1. MoSi2(110)/single-layer GaTe: ML-r²SCAN+rVV10 with HSE06 band edges (remark: this method failed a lab check) barrier height Φ_Bn 0.49 eV
2. NiAl(110)/single-layer BiOBr: ML-r²SCAN+rVV10 with HSE06 band edges (remark: this method failed a lab check) barrier height Φ_Bn -0.13 eV
3. monolayer ZrS3 on Pt3Sn(111): ML-r²SCAN+rVV10 with HSE06 band edges (remark: this method failed a lab check) barrier height Φ_Bn 0.22 eV
4. Ca2N/single-layer SnS: ML-r²SCAN+rVV10 with HSE06 band edges (remark: this method failed a lab check) barrier height Φ_Bn 0.87 eV
5. CoSi2(111)/single-layer WSSe (S side down): ML-r²SCAN+rVV10 with HSE06 band edges (remark: this method failed a lab check) barrier height Φ_Bn 1.10 eV
6. Ni(100)/single-layer MoS2: ML-r²SCAN+rVV10 with HSE06 band edges (remark: this method failed a lab check) barrier height Φ_Bn 0.82 eV
7. TiC(100)/single-layer α-In2Se3 (octahedral In down): ML-r²SCAN+rVV10 with HSE06 band edges (remark: this method failed a lab check) barrier height Φ_Bn -0.37 eV
8. monolayer MoTe2 on In(101): ML-r²SCAN+rVV10 with HSE06 band edges (remark: this method failed a lab check) barrier height Φ_Bn 0.36 eV
9. monolayer Sb2Te3 on Ni(100): ML-r²SCAN+rVV10 with HSE06 band edges (remark: this method failed a lab check) barrier height Φ_Bn -0.18 eV
10. CoSi2(110)/single-layer MoS2: ML-r²SCAN+rVV10 with HSE06 band edges (remark: this method failed a lab check) barrier height Φ_Bn 0.58 eV
11. monolayer MoTe2 on Ti(0001): ML-r²SCAN+rVV10 with HSE06 band edges (remark: this method failed a lab check) barrier height Φ_Bn 0.62 eV
12. Ca2N/single-layer InSe: ML-r²SCAN+rVV10 with HSE06 band edges (remark: this method failed a lab check) barrier height Φ_Bn 0.37 eV
13. Ir(111)/single-layer α-In2Se3 (octahedral In down): ML-r²SCAN+rVV10 with HSE06 band edges (remark: this method failed a lab check) barrier height Φ_Bn -0.28 eV
14. VN(100)/single-layer SnSe2: ML-r²SCAN+rVV10 with HSE06 band edges (remark: this method failed a lab check) barrier height Φ_Bn 0.04 eV
15. monolayer Bi2Te3 on Td-WTe2: ML-r²SCAN+rVV10 with HSE06 band edges (remark: this method failed a lab check) barrier height Φ_Bn -0.25 eV
16. Sb(01-12)/single-layer GeS: ML-r²SCAN+rVV10 with HSE06 band edges (remark: this method failed a lab check) barrier height Φ_Bn 1.14 eV